Li$_4$PtO$_3$ [Cc, No. 9]
functional: ML-r2SCAN+U
shear modulus: 45.7 GPa

Ba2ZnCd5SbAs5 [P-3m1]
functional: ML-r²SCAN
remark: without LO-TO splitting
top optical phonon: 193 cm⁻¹

Y2Sc4Al6In3N15 [P31m]
functional: ML-r²SCAN
energy of formation: -1.43 eV per atom

NaVSb$_2$O$_3$F$_{10}$ [R-3m, No. 166], vacant O site ($\mathrm{Va_{O}}$)
functional: ML-DD-RSH-CAM
remark: further charges may be stable
transition level above valence band (+1/0): 4.92 eV

CsRbSiTe$_2$S [C2/m, No. 12]
functional: ML-r2SCAN+rVV10
estimated band gap: 2.12 eV

RbHgAuSnTe$_4$ [C2, No. 5]
functional: ML-r²SCAN
estimated band gap: 0.89 eV

Li$_5$MnOF$_5$ [P4/mmm, No. 123]
functional: ML-r2SCAN+U
mean electron mass: 0.63 electron masses

YCuS$_2$(101) covered by Pb$_3$O$_4$(100)
functional: ML-r2SCAN+rVV10
remark: this method failed a lab check
work of separation: 0.99 J/m²

a-As$_{20}$S$_{80}$
functional: ML-r2SCAN+D3
remark: a learned potential made the glass
formation energy: 0.02 eV/atom

a-Al$_2$O$_3$/Ru$_3$Pt interface, with 7 O/nm² at the interface
functional: ML-r²SCAN
remark: a learned potential made the glass
unrelaxed work of separation: 1.52 J/m²

interface of β-Ga$_{1.5}$In$_{0.5}$O$_3$ with β-Al$_{1.25}$In$_{0.25}$Ga$_{0.5}$O$_3$, strained to β-Al$_{0.25}$In$_{0.25}$Ga$_{1.5}$O$_3$ (010)
functional: an ML model of a dielectric-dependent hybrid+SOC
remark: this method failed a lab check
electron barrier from the first layer into the second: 1.19 eV

Mg$_{15}$PtS$_{16}$ [Im-3m, No. 229]
functional: ML-r2SCAN+rVV10
bulk modulus: 84 GPa

LiZr2TiSe6 [P-3m1], neutral Zr vacancy, Zr-rich
functional: ML-r2SCAN+rVV10
defect formation energy: 4.84 eV

SrMgTe$_2$ [P-1, No. 2], substitutional La on the Sr site ($\mathrm{La_{Sr}}$), Δμ at the growth limit of lowest defect ΔH$_f$
functional: ML-r2SCAN+rVV10 with HSE06 band edges
remark: further charges may be stable
formation energy with Fermi level in mid gap: -0.35 eV

CoPd$_7$(0001) surface [P-6m2, No. 187]
functional: ML-r²SCAN
adsorption energy of H by r2SCAN: -0.63 eV

ScGaZrS$_4$ [Pnma, No. 62]
functional: ML-r2SCAN+rVV10
estimated band gap: 0.63 eV

Sc$_7$BeB$_{16}$O$_{48}$ [P31m, No. 157]
functional: ML-r²SCAN
shear modulus: 45.3 GPa

ThCr$_2$Si$_2$C(102) surface [P4/mmm, No. 123]
functional: ML-GGA-PBEsol
surface energy: 2.18 J/m²

Au$_5$Fe [P4/mmm, No. 123]
functional: ML-r²SCAN
plasma frequency: 6.11 eV

Zn$_2$GeSiN$_4$ [Pmn2$_1$, No. 31]
functional: ML-evGW0
estimated band gap: 4.18 eV

BaCuMg$_2$S$_4$ [C2/m, No. 12]
functional: ML-r²SCAN
shear modulus: 25.3 GPa

Ba$_2$PbO$_3$ [P2$_1$3, No. 198]
functional: ML-r²SCAN
energy of formation: -2.28 eV per atom

La$_5$Pb$_4$ [Pnma, No. 62]
functional: ML-r²SCAN
energy of formation: -0.82 eV per atom

a-Si$_{68}$Mo$_{23}$C$_9$ (mass density 2.894 g cm⁻³)
functional: ML-r2SCAN+rVV10
remark: a learned potential made the glass
formation energy: 0.16 eV/atom

amorphous Ge30Te47S23
functional: ML-r2SCAN+rVV10
remark: a learned potential made the glass
density: 4.65 g/cm³

interface of Si$_{0.71875}$Ge$_{0.25}$Sn$_{0.03125}$ with Al$_{0.0625}$Ga$_{0.9375}$As$_{0.6875}$P$_{0.125}$Sb$_{0.1875}$, strained to Si$_{0.25}$Ge$_{0.75}$ (001)
functional: ML-HSE06+SOC
remark: this method failed a lab check
hole barrier from the first layer into the second: -0.17 eV

Sr$_5$Co$_5$O$_{14}$ [C2, No. 5], neutral vacant Sr site ($\mathrm{Va_{Sr}}$), strontium-rich environment
functional: ML-r2SCAN+U
defect formation energy: 8.66 eV

PbAs$_2$O$_4$ [P2$_1$/c, No. 14], substitutional Cl on the O site ($\mathrm{Cl_{O}}$), Δμ at the growth limit of lowest defect ΔH$_f$
functional: ML-r2SCAN+rVV10 with HSE06 band edges
remark: further charges may be stable
formation energy with Fermi level in mid gap: 1.23 eV

Rb9Hf2Sc3Ta2O18 [C2/m]
functional: ML-HSE
estimated band gap: 4.79 eV

a-SiO$_2$-Ta$_2$O$_5$-Sc$_2$O$_3$ (molar ratio 66.7:26.7:6.7)
functional: ML-r²SCAN
remark: a learned potential made the glass
estimated gap with tail states: 3.94 eV

Pd(001) on BaO-ended BaTiO3(001) (cubic perovskite structure)
functional: ML-r2SCAN+rVV10 with HSE06 band edges
electron barrier: 1.83 eV

KRbSrAg2Br6 [C2/m]
functional: ML-r2SCAN+rVV10
mean electron mass: 0.41 electron masses